| Compound | Symmetry | Functional | Result |
|---|---|---|---|
| La5InCl4 | I4/m, tetragonal | ML-r²SCAN+rVV10 | free-carrier plasma frequency 3.08 eV |
| La2Rh4NbAs3 | P-4m2, tetragonal | ML-r²SCAN | free-carrier plasma frequency 2.07 eV |
| Co4Mn15Ge | P4/mmm, tetragonal | ML-r²SCAN | free-carrier plasma frequency 2.71 eV |
| MnRhAl | F-43m, cubic | ML-r²SCAN | free-carrier plasma frequency 4.77 eV |
| CaFeB | P4/nmm | ML-r²SCAN+rVV10 | free-carrier plasma frequency 2.63 eV |
| Nb2V4Al3 | P-3m1 | ML-r²SCAN | free-carrier plasma frequency 2.16 eV |
| La6Al2Ga9Cu4 | Immm, orthorhombic | ML-r²SCAN | free-carrier plasma frequency 2.55 eV |
| Ag3Fe3Ca | Imm2, orthorhombic | ML-r²SCAN, from the Fermi surface | average plasma frequency ωp 4.13 eV |
| Y11TaBi3Te4N5 | P2/m, monoclinic | ML-r²SCAN | free-carrier plasma frequency 1.95 eV |
| Sc8Zn4Co2Sn6Ru9 | Pbam | ML-r²SCAN | free-carrier plasma frequency 2.05 eV |
| Y2NiAu3Al4 | P-4m2, tetragonal | ML-r²SCAN | free-carrier plasma frequency 5.00 eV |
| BaSr3Cu6Sn8Ru2 | Pmm2, orthorhombic | ML-r²SCAN | free-carrier plasma frequency 3.50 eV |